| Formula | Method | Remark | Formation energy [eV/atom] |
|---|---|---|---|
| a-Co₆₄Mo₂₁Sc₁₅ | ML-r²SCAN | a learned potential made the glass | 0.11 |
| amorphous Sn82Si18 oxide | ML-r²SCAN+rVV10 | a learned potential made the glass | -1.91 |
| melt-quenched amorphous Si₀.₇₆C₀.₂₄ (ρ = 2.130 g/cm³) | ML-r²SCAN+rVV10 | a learned potential made the glass | 0.36 |
| amorphous Co71B21C8 | ML-r²SCAN | a learned potential made the glass | 0.10 |
| melt-quenched amorphous B–C–H (6 at.% B, 70 at.% C and 24 at.% H, ρ = 2.886 g/cm³) | ML-r²SCAN+rVV10 | a learned potential made the glass | 0.43 |
| amorphous Ta90Sc10 oxide | ML-r²SCAN+rVV10 | a learned potential made the glass | -3.10 |
| melt-quenched amorphous In₀.₆₃Zn₀.₂₇Sn₀.₁O₁.₄₁₅ | ML-r²SCAN+rVV10 | a learned potential made the glass | -1.72 |
| amorphous Y42Ni40Hf18 oxide | ML-r²SCAN+rVV10 | a learned potential made the glass | -3.15 |
| amorphous Ir78Si22 oxynitride with 50% N | ML-r²SCAN+rVV10 | a learned potential made the glass | -0.87 |
| amorphous Zn76Si15S9 oxide | ML-r²SCAN+rVV10 | a learned potential made the glass | -1.96 |
| melt-quenched amorphous Si₀.₅₁Ge₀.₄₉O₂ | ML-r²SCAN+rVV10 | a learned potential made the glass | -2.37 |
| a-Co₆Fe₅₃Si₁₉Zr₂₂ | ML-r²SCAN | a learned potential made the glass | -0.18 |
| melt-quenched amorphous Si₀.₆₄Al₀.₃₁Ca₀.₀₅OxNy (N/(N+O) = 0.39) | ML-r²SCAN+rVV10 | a learned potential made the glass | -2.25 |
| melt-quenched amorphous Ga₀.₃₉Sn₀.₃₆Ti₀.₂Hf₀.₀₅O₁.₈₀₅ | ML-r²SCAN+rVV10 | a learned potential made the glass | -2.27 |
| a-B₂₂Co₆₁Zr₁₇ | ML-r²SCAN | a learned potential made the glass | -0.13 |
| amorphous Y11S85Te4 | ML-r²SCAN+rVV10 | a learned potential made the glass | -0.27 |
| amorphous Si67B20Ta13 at 2.551 g/cm³ | ML-r²SCAN+rVV10 | a learned potential made the glass | 0.23 |
| melt-quenched amorphous Ga₀.₄La₀.₃₉In₀.₂₁O₁.₅ | ML-r²SCAN+rVV10 | a learned potential made the glass | -2.66 |
| melt-quenched amorphous Sn₀.₆₅Ga₀.₁₉Zn₀.₁₆O₁.₇₄₅ | ML-r²SCAN+rVV10 | a learned potential made the glass | -1.77 |
| amorphous B25Se71Te4 | ML-r²SCAN+rVV10 | a learned potential made the glass | -0.19 |
| melt-quenched amorphous B₁₂Ca₅₀Hf₁₀P₂₈ | ML-r²SCAN | a learned potential made the glass | -0.60 |
| melt-quenched amorphous Lu₀.₉₁Si₀.₀₉OxNy (N/(N+O) = 0.42) | ML-r²SCAN+rVV10 | a learned potential made the glass | -2.73 |
| melt-quenched amorphous Zr₀.₅₆Ti₀.₂₆Ta₀.₁₈O₂.₀₉ | ML-r²SCAN+rVV10 | a learned potential made the glass | -3.45 |
| amorphous Si38Al37B16Ge9 oxide | ML-r²SCAN+rVV10 | a learned potential made the glass | -2.82 |
| a-Co₅₈Ni₄₂ (ρ = 1.914 g/cm³) | ML-r²SCAN+rVV10 | a learned potential made the glass | 0.18 |
| melt-quenched amorphous Sc₀.₇₇B₀.₂₃OxNy (N/(N+O) = 0.29) | ML-r²SCAN+rVV10 | a learned potential made the glass | -2.93 |
| melt-quenched amorphous Si₀.₄₄B₀.₃₁Al₀.₁₄Y₀.₁₁O₁.₇₂ | ML-r²SCAN+rVV10 | a learned potential made the glass | -2.96 |
| melt-quenched amorphous As₂₉P₃₆Se₃₀Te₅ | ML-r²SCAN+rVV10 | a learned potential made the glass | 0.08 |
| melt-quenched amorphous Si₀.₇Zr₀.₃OxNy (N/(N+O) = 0.8) | ML-r²SCAN+rVV10 | a learned potential made the glass | -1.60 |
| melt-quenched amorphous Si₀.₇₆Zn₀.₂₄OxNy (N/(N+O) = 0.58) | ML-r²SCAN+rVV10 | a learned potential made the glass | -1.62 |
| melt-quenched amorphous Ta₀.₄₂Nb₀.₃₇Ti₀.₁₃In₀.₀₈O₂.₃₅₅ | ML-r²SCAN+rVV10 | a learned potential made the glass | -2.92 |
| melt-quenched amorphous Y₀.₅₃Ta₀.₄₇O₁.₉₇ | ML-r²SCAN+rVV10 | a learned potential made the glass | -3.50 |